amorphous lanthanum aluminum titanium oxide (La0.62Al0.33Ti0.05O1.525) by ML-DFT (r2SCAN) (remark: a learned potential made the glass) → estimated gap with tail states 3.9 eV
CdGeO2 [P1, triclinic] by ML-r2SCAN+U → hole mass 1.0 m_e
D03 LaMg3(100)/chalcopyrite CuInTe2(103) by ML-r2SCAN+rVV10 with HSE06 band edges (remark: this method failed a lab check) → electron barrier 0.3 eV
K3Si2Ta3O13 [P-62m, hexagonal] by ML-DFT (r2SCAN) → mean electron effective mass 0.9 electron masses
TaPd2 [Immm, orthorhombic], (110) surface plane by ML-r2SCAN+rVV10 → surface energy 2.4 J/m²
MnAl2Te4 [I-4], (211) surface by an ML model of the study of adsorption in HSE06 (starting from r2SCAN's structures) → adsorption energy of OH by HSE06 -0.4 eV
Li8Pb3 [R-3m], Li and Pb on each other's sites, charge: 0 by ML-DFT (r2SCAN) → energy to exchange two nearby atoms 1.0 eV
Nb6C5/Ga2AsP(001) Schottky contact by ML-r2SCAN with HSE06 band edges (remark: this method failed a lab check) → electron barrier 0.9 eV
Mo-B-W metallic glass (22 at.% B and 21 at.% W, balance Mo) by ML-DFT (r2SCAN) (remark: a learned potential made the glass; the modulus is about 15% above a fully relaxed glass's) → Young's modulus 230 GPa
TiTa4Se8 [P63/mmc, hexagonal] by ML-r2SCAN+rVV10 → formation energy -1.1 eV per atom
hexagonal AlN(10-10) on a hexagonal InGaO3(10-12) substrate by ML-r2SCAN+rVV10 (remark: this method failed a lab check) → work of separation 2.8 J/m²
YbIrP [Imm2, orthorhombic] by ML-DFT (r2SCAN) → plasma frequency 2.1 eV
Ca14NiMnO16 [Pmmm] by ML-r2SCAN+U → shear modulus 83 GPa
Sr8Zn12Co3Cu [I4/mmm, tetragonal] by ML-DFT (r2SCAN) → bulk modulus 38 GPa
Zr5Sc5CuO18 [R3m, rhombohedral] by ML-DFT (r2SCAN) → electronic permittivity 4.9
Ag [P63/mmc, hexagonal], dilute Mo impurity by ML-DFT (r2SCAN) → heat of solution from its element 2.6 eV
Na2InSbO4 [Pc, monoclinic], (011) surface plane, from the bulk band edges by ML-hybrid DFT (HSE06) → ionization potential 5.4 eV
LaInTe2 [R-3m, rhombohedral], neutral Te vacancy defect (VTe), Te-rich conditions by ML-r2SCANh → formation energy 3.8 eV
SrRu2Ge2 [I4/mmm, tetragonal] by ML-DFT (r2SCAN) → resistivity at 300 K 27 μΩ cm
LaInSb2 [Pnma, orthorhombic], (301) surface plane by ML-DFT (r2SCAN) → work function 3.9 eV
VIrTe4 homobilayer by ML-r2SCAN+rVV10 (remark: this method failed a lab check) → work of separation 0.41 J/m²
monolayer ZrNCl on Pd(111) by ML-r2SCAN+rVV10 → unrelaxed work of separation 0.5 J/m²
amorphous B52Y32Ni16 oxynitride with 27% N by ML-r2SCAN+rVV10 (remark: a learned potential made the glass) → formation energy -2.4 eV/atom
ordered CaHf0.25Ti0.75GeO5 [P-1, triclinic], (110) surface plane by ML-DFT (r2SCAN) → surface energy 0.9 J/m²
SrZr(LaO3)2 [R-3c, rhombohedral], neutral O vacancy defect (VO), O-rich conditions by ML-DFT (r2SCAN) → formation energy 6.7 eV
Ca3Al2P4 [C2/c, monoclinic], Ti atom occupying an Al lattice site (TiAl) by ML-r2SCAN with HSE06 band edges (remark: further charges may be stable) → transition level above valence band (0/-1) 1.6 eV
Ni(111)/Mo2N(101) (anti-anatase type) by ML-r2SCAN+rVV10 (remark: this method failed a lab check) → work of separation 3.7 J/m²
CuSc4O7 [Cmcm] by ML-DFT (r2SCAN) (remark: without LO-TO splitting) → highest zone-center phonon frequency 692 cm⁻¹
Pt5Ga3/Ga2AsP(001) Schottky contact by ML-DFT (r2SCAN) → interface energy 0.6 J/m²
crystalline MoWC2 on amorphous HfSiO4 with 4.5 O/nm² between them by ML-DFT (r2SCAN) (remark: a learned potential made the glass; this method failed a lab check) → effective work function 4.7 eV
Ta3V2 [P4/mbm, tetragonal], vanadium–tantalum anti-site defect pair, charge: 0 by ML-DFT (r2SCAN) → energy to exchange two nearby atoms 0.1 eV
cubic ScPd3(100)/rock-salt CdO(100) by ML-r2SCAN+rVV10 with HSE06 band edges (remark: this method failed a lab check) → electron barrier -1.0 eV